Estimates for ideal, clean interfaces

film of Pm-3m ZrRh3 (110) on C2/m Sr2Ru3O10 (10-1); ML-r2SCAN+rVV10; work of separation 4.37 J/m²
film of P4/mmm TiAl (110) on R-3 CaSnO3 (0001); ML-r2SCAN+rVV10 (remark: this method failed a lab check: work of separation); work of separation 0.94 J/m²
film of C2/m TiO (20-1) on Pm-3m HoRh (111); ML-r2SCAN+rVV10; work of separation 2.92 J/m²
W5Si3 (101) with a Pt (111) overlayer; ML-r2SCAN+rVV10 (remark: this method has passed no lab check, and failed one on pairs that react); work of separation 4.77 J/m²
Pm-3m Ni3Si(100) on P-3m1 Pd3P2S8(0001); ML-r2SCAN+rVV10 (remark: this method failed a lab check: work of separation); work of separation 1.65 J/m²
film of P-3m1 Ag2F (10-10) on R-3m PdCoO2 (01-12); ML-r2SCAN+rVV10; work of separation 1.43 J/m²
film of Imm2 Cu2SnTe3 (010) on I-42d CuAlS2 (110); ML-r2SCAN+rVV10 (remark: this method failed a lab check: work of separation); work of separation 0.42 J/m²
Cmc21 Bi2SiO5(110) on R-3 CaSnO3(10-14); ML-r2SCAN+rVV10; work of separation 1.15 J/m²
film of Fd-3m LaMg2 (100) on I4/mmm Ba3In2O6 (001); ML-r2SCAN+rVV10 (remark: this method failed a lab check: work of separation); work of separation 1.64 J/m²
film of I4/mmm Ba2PbO4 (112) on P-42_1m AgYTe2 (100); ML-r2SCAN+rVV10; work of separation 1.49 J/m²
film of Im-3m Li (100) on Pnma BaCO3 (101); ML-r2SCAN+rVV10 (remark: this method failed a lab check: work of separation); work of separation 0.75 J/m²
film of Pa-3 PdAs2 (100) on Fd-3m Ti2C (100); ML-r2SCAN+rVV10; work of separation 2.72 J/m²
film of Fd-3m LiZn (100) on Amm2 KNbO3 (010); ML-r2SCAN+rVV10 (remark: this method failed a lab check: work of separation); work of separation 1.02 J/m²
R-3m Sb2Te3(0001) on F-43m GaP(111)B; ML-r2SCAN+rVV10; work of separation 0.4 J/m²
film of Im-3m Nb (110) on Pnma Ca2SiO4 (010); ML-r2SCAN+rVV10 (remark: this method failed a lab check: work of separation); work of separation 1.16 J/m²
film of Pnma PdGe (011) on R-3m LiPb (10-11); ML-r2SCAN+rVV10; work of separation 1.63 J/m²